{"formula": "a-Si–Mg–O–N (34.1 at.% Si, 3.4 at.% Mg, 44.4 at.% O and 18.1 at.% N)", "xc": "ML-r2SCAN+rVV10", "remark": "a learned potential made the glass", "formation energy per atom (E_form) [eV per atom]": -2.32}
{"formula": "amorphous Si55Y30Al15 oxynitride with 49% N", "xc": "ML-r2SCAN+rVV10", "remark": "a learned potential made the glass", "formation energy per atom (E_form) [eV per atom]": -2.32}
{"formula": "a-SiAsSbSe (atomic ratio Si:As:Sb:Se = 35:14:29:22)", "xc": "ML-r2SCAN+rVV10", "remark": "a learned potential made the glass", "formation energy per atom (E_form) [eV per atom]": 0.00}
{"formula": "amorphous Fe44Co43Ta13", "xc": "ML-DFT-r2SCAN", "remark": "a learned potential made the glass", "formation energy per atom (E_form) [eV per atom]": 0.07}
{"formula": "a-GeAsSe (atomic ratio Ge:As:Se = 39:13:48)", "xc": "ML-r2SCAN+rVV10", "remark": "a learned potential made the glass", "formation energy per atom (E_form) [eV per atom]": -0.10}
{"formula": "amorphous Sn73Zn25W2 oxide", "xc": "ML-r2SCAN+rVV10", "remark": "a learned potential made the glass", "formation energy per atom (E_form) [eV per atom]": -1.73}
{"formula": "a-C:H (68 at.% C and 32 at.% H, 2.521 g/cm3)", "xc": "ML-r2SCAN+rVV10", "remark": "a learned potential made the glass", "formation energy per atom (E_form) [eV per atom]": 0.33}
{"formula": "a-Si–B–O–N (40.1 at.% Si, 1.7 at.% B, 9.3 at.% O and 48.9 at.% N)", "xc": "ML-r2SCAN+rVV10", "remark": "a learned potential made the glass", "formation energy per atom (E_form) [eV per atom]": -1.30}
{"formula": "a-AsS (atomic ratio As:S = 32:68)", "xc": "ML-r2SCAN+rVV10", "remark": "a learned potential made the glass", "formation energy per atom (E_form) [eV per atom]": -0.02}
{"formula": "amorphous Al86Nb14 oxide", "xc": "ML-r2SCAN+rVV10", "remark": "a learned potential made the glass", "formation energy per atom (E_form) [eV per atom]": -3.16}
{"formula": "amorphous Si37La34Ta23Hf6 oxide", "xc": "ML-r2SCAN+rVV10", "remark": "a learned potential made the glass", "formation energy per atom (E_form) [eV per atom]": -3.33}
{"formula": "amorphous Si66Sr17Ta17 oxynitride with 43% N", "xc": "ML-r2SCAN+rVV10", "remark": "a learned potential made the glass", "formation energy per atom (E_form) [eV per atom]": -2.20}